Properties predicted by machine learning for known or invented materials:

We ran ML-r²SCAN+SOC on Ba2LaAsS6 (space group P21/c, No. 14) and found that its SOC-induced valence-band spin splitting is 0.00 meV.
When LaCo3Sn2 (space group P63/mmc, No. 194) is calculated with ML-r2SCAN, the energy of formation including the spin-orbit interaction is -0.19 eV/atom.